ML estimates for materials that may not exist (not simulated directly)

Calculations on the fcc Au(111)/rhombohedral KNdS2(10-14) interface with ML-r²SCAN+rVV10 with HSE06 band edges (remark: this method failed a lab check; 4f levels left out) yield a Φ_Bn of 1.2 eV.
Calculations on P6/mmm YSi2(10-10) on Immm Na2PtO2(001), fit 2 with ML-r²SCAN+rVV10 with HSE06 band edges (remark: this method failed a lab check) yield a Φ_Bn of 1.9 eV.
Calculations on the cubic LuS(100)/trigonal Te(10-10) interface with ML-r²SCAN+rVV10 with HSE06 band edges (remark: this method failed a lab check) yield a Φ_Bn of 0.3 eV.
With ML-r²SCAN+rVV10 with HSE06 band edges, we obtain for Pnma Co2Si(100) on Fm-3m ZrO2(111) (remark: this method failed a lab check) a Φ_Bn of 1.5 eV.
Calculations on the β-Mo2N(001)/orthorhombic Ge2ON2(110) interface with ML-r²SCAN+rVV10 with HSE06 band edges (remark: this method failed a lab check) yield a Φ_Bn of 1.4 eV.
With ML-r²SCAN+rVV10 with HSE06 band edges, we obtain for the cubic YSe(100)/trigonal SiO2(10-10) interface, coincidence cell 3 (remark: this method failed a lab check) a Φ_Bn of 2.7 eV.
With ML-r²SCAN+rVV10 with HSE06 band edges, we obtain for the monoclinic NbSb2(10-1)/hexagonal GaN(10-10) interface (remark: this method failed a lab check) a Φ_Bn of 1.1 eV.
With ML-r²SCAN+rVV10 with HSE06 band edges, we obtain for the orthorhombic PtGe(011)/monoclinic InTaO4(010) interface (remark: this method failed a lab check) a Φ_Bn of 1.7 eV.
With ML-r²SCAN+rVV10 with HSE06 band edges, we obtain for the WC-type MoP(10-10)/orthorhombic Sr3As4(110) interface (remark: this method failed a lab check) a Φ_Bn of 0.5 eV.
Calculations on the bcc Nb(110)/rhombohedral NaBiO3(0001) interface with ML-r²SCAN+rVV10 with HSE06 band edges (remark: this method failed a lab check) yield a Φ_Bn of -0.6 eV.
With ML-r²SCAN+rVV10 with HSE06 band edges, we obtain for the tetragonal CuAl2(211)/hexagonal CaIn2P2(0001) interface (remark: this method failed a lab check) a Φ_Bn of 1.1 eV.
With ML-r²SCAN+rVV10 with HSE06 band edges, we obtain for the hexagonal MoC(10-10)/orthorhombic AgCu2PS4(010) interface (remark: this method failed a lab check) a Φ_Bn of 1.6 eV.
Calculations on the hcp Er(10-10)/rhombohedral MgAl2Se4(0001) interface with ML-r²SCAN+rVV10 with HSE06 band edges (remark: this method failed a lab check; 4f levels left out) yield a Φ_Bn of 0.1 eV.
With ML-r²SCAN+rVV10 with HSE06 band edges, we obtain for Pnnm PtGe2(110) on Pbam PbZrO3(001) (remark: this method failed a lab check) a Φ_Bn of 0.9 eV.
Calculations on the cubic VN(100)/trigonal PtS2(0001) interface with ML-r²SCAN+rVV10 with HSE06 band edges (remark: this method failed a lab check) yield a Φ_Bn of 0.3 eV.
Calculations on the B27-TiB(001)/rock-salt SrPo(100) interface with ML-r²SCAN+rVV10 with HSE06 band edges (remark: this method failed a lab check) yield a Φ_Bn of 0.3 eV.
With ML-r²SCAN+rVV10 with HSE06 band edges, we obtain for the monoclinic MoO2(10-1)/rock-salt SrPo(100) interface (remark: this method failed a lab check) a Φ_Bn of 1.8 eV.
With ML-r²SCAN+rVV10 with HSE06 band edges, we obtain for the cubic YPd3(110)/monoclinic SrNb2O6(010) interface (remark: this method failed a lab check) a Φ_Bn of 0.4 eV.
Calculations on P4/mbm V3B2(100) on P3221 SiO2(10-10) with ML-r²SCAN+rVV10 with HSE06 band edges (remark: this method failed a lab check) yield a Φ_Bn of 2.9 eV.
With ML-r²SCAN+rVV10 with HSE06 band edges, we obtain for the δ-NbN(100)/anti-Ruddlesden–Popper Ca4Bi2O(001) interface, coincidence cell 2 (remark: this method failed a lab check) a Φ_Bn of 0.5 eV.
Calculations on the 1T-PdTe2(0001)/monoclinic ScTaO4(110) interface with ML-r²SCAN+rVV10 with HSE06 band edges (remark: this method failed a lab check) yield a Φ_Bn of 2.6 eV.
Calculations on the tetragonal MoO2(001)/tetragonal SnO2(100) interface, coincidence cell 3 with ML-r²SCAN+rVV10 with HSE06 band edges (remark: this method failed a lab check) yield a Φ_Bn of -0.2 eV.
With ML-r²SCAN+rVV10 with HSE06 band edges, we obtain for the α-Ti3SiC2(0001)/α-Mg3Sb2(10-11) interface (remark: this method failed a lab check) a Φ_Bn of -0.3 eV.
Calculations on the fcc Cu(100)/hexagonal perovskite Ba5Nb4O15(0001) interface with ML-r²SCAN+rVV10 with HSE06 band edges (remark: this method failed a lab check) yield a Φ_Bn of 0.4 eV.
Calculations on Fm-3m NdS(100) on P42/nmc ZrO2(101), fit 3 with ML-r²SCAN+rVV10 with HSE06 band edges (remark: this method failed a lab check; 4f levels left out) yield a Φ_Bn of 0.7 eV.
Calculations on the rhombohedral Sb(0001)/rhombohedral LiRhO2(0001) interface with ML-r²SCAN+rVV10 with HSE06 band edges (remark: this method failed a lab check) yield a Φ_Bn of 2.1 eV.
Calculations on the rhombohedral PtTe(0001)/rhombohedral Ca2PI(0001) interface with ML-r²SCAN+rVV10 with HSE06 band edges (remark: this method failed a lab check) yield a Φ_Bn of 1.4 eV.
Calculations on the L21 Co2FeAl(110)/hexagonal WSe2(0001) interface with ML-r²SCAN+rVV10 with HSE06 band edges (remark: this method failed a lab check) yield a Φ_Bn of 0.6 eV.
Calculations on the fcc Ni(111)/hexagonal AlN(0001)A interface, coincidence cell 2 with ML-r²SCAN+rVV10 with HSE06 band edges (remark: this method failed a lab check) yield a Φ_Bn of 3.1 eV.
Calculations on the hexagonal Ti5Si3(0001)/SiO2(101) (I-42d) interface with ML-r²SCAN+rVV10 with HSE06 band edges (remark: this method failed a lab check) yield a Φ_Bn of 2.5 eV.
Calculations on the orthorhombic Ru5Si3(110)/α-AlAsO4(01-12) interface with ML-r²SCAN+rVV10 with HSE06 band edges (remark: this method failed a lab check) yield a Φ_Bn of 1.6 eV.
With ML-r²SCAN+rVV10 with HSE06 band edges, we obtain for the cubic YSb(100)/tetragonal YPO4(100) interface, coincidence cell 2 (remark: this method failed a lab check) a Φ_Bn of 2.9 eV.